These calculated values have been blurred a little, so none is exact.

In approximate HSE06, the transition level below conduction band (-2/-3) associated with a defect pair of a nitrogen-on-oxygen substitution and a carbon-on-oxygen substitution (N_O–C_O) in corundum (Al2O3) is about 2.72 eV.
For the In0.0625Al0.9375As/In0.1875Al0.4375Ga0.375As interface (substrate: GaAs(001)), the approximate HSE06+SOC hole barrier from the first layer into the second is -0.5 eV.
For a system consisting of Pt_i migration in α-quartz GeO2 (charge state +2), the approximate r²SCAN migration barrier (along [0 0 1]) is 1.3 eV.
Within the approximate HSE06 approximation, the binding energy (positive if they attract) (between neutral defects) for a defect pair of a substitutional phosphorus dopant and a substitutional carbon dopant (P_Ge–C_Ge) in Ge takes the value about -0.13 eV.
For the top of the highest hop in which the guest moves for vacancy-assisted diffusion of substitutional fluorine on oxygen sites in rutile SnO2 (charge state +3) (remark: The guest and the vacancy have formal charges of one sign, so they may repel, and be kept together only by the definition), the approximate HSE06 value is 0.9 eV.
Turning to the SnO/MoSeTe vdW heterojunction, the approximate r²SCAN+rVV10 with HSE06 band edges electron barrier from the lower sheet into the upper amounts to 1.22 eV.
The approximate r²SCAN result for the migration barrier (along [1 1 0]) of F migration by the interstitial mechanism in SnO2 (P42/mnm, rutile, charge +1) is 1.24 eV.
The approximate r²SCAN+rVV10 with HSE06 band edges result for the electron barrier of 1L-PtSe2 supported on Nb2CS2 (remark: this method failed a lab check: a barrier's change between two contacts, against spectra) is 1.1 eV.
Checked the approximate r²SCAN+rVV10 with HSE06 band edges valence offset (film less substrate) for the tetragonal AlInP2(100) [zincblende (110)]/tetragonal La2O2Te(101) heterointerface and got -0.61 eV.
The predicted electron barrier for CdSe(0001) with a ScRh overlayer (remark: this method failed its lab check), using approximate r²SCAN with HSE06 band edges, is -0.84 eV.
Density functional theory with approximate HSE06 puts the binding energy (positive if they attract) (Al_Si(-1) + Cl_C(+3) → Al_Si–Cl_C(+2)) for a defect pair of a chlorine-on-carbon substitution and an aluminum-on-silicon substitution (Cl_C–Al_Si) in 4H-SiC (P63mc, no. 186) at 1.67 eV.
If you need the segregation energy (from the interior of GaAs) for boron sitting on gallium or indium sites where the In0.25Ga0.75As layer meets the underlying GaAs(001) (1.56×10¹⁴ per cm²), approximate HSE06 gives -0.09 eV.
Question: For antimony substituted for nitrogen at the interface of AlN grown on GaN(0001) (0.71×10¹⁴ per cm²), what is the shift of the band offsets (AlN less GaN) in approximate r²SCAN? Answer: about -0.08 eV.
Note on B on Si's site next to Si on N's site in beta-Si3N4 (P63/m) (remark: B_Si–Si_N can rearrange into a lower defect): binding energy (positive if they attract) (B_Si(0) + Si_N(+1) → B_Si–Si_N(+1)) with approximate HSE06 is about 2.76 eV.
For a carbon-on-oxygen substitution (C_O) in α-Al2O3 (remark: C_O(+6) may not be converged; C_O(+4) may not be converged), the approximate PBE0 transition level above valence band (+6/+4) is about 1.9 eV.
For the trigonal Ag2BaS2(0001)/orthorhombic ThSe2(001) heterointerface, the approximate r²SCAN+rVV10 with HSE06 band edges valence offset (film less substrate) is about -1.0 eV.
With exchange and correlation described by approximate r²SCAN, the segregation energy per defect for a (11-21) grain boundary in ruthenium doped interstitially with oxygen at position 1 is -1.33 eV.
Next is the CdSe0.6875Te0.3125/Hg0.6875Mg0.3125Se0.0625Te0.9375 interface (substrate: CdSe0.6875Te0.3125(110)), where approximate HSE06+SOC puts the electron barrier from the first layer into the second at -0.17 eV.
